A vanadium substitutional on silicon in orthorhombic tricalcium disilicate in Cmc2₁ was studied in ML-r2SCAN, against HSE06's band edges, where its min(E_T − E_V, E_C − E_T) for the deepest defect level equals 2.81 eV.
Within ML-r2SCAN+rVV10, trigonal Bi₄Sb₄Sc₃ in P321 is found to have a 44 component of the elastic stiffness tensor in Voigt notation of 25.2 GPa.
hexagonal InRh₂Sb in P6̄2m was studied in ML-r2SCAN, where its Θ_D equals 296 K.
orthorhombic Ir₂ScSr₂Zn in Ibam was studied in ML-r2SCAN, where its ρλ along the worst axis equals 67 ×10⁻¹⁶ Ω m².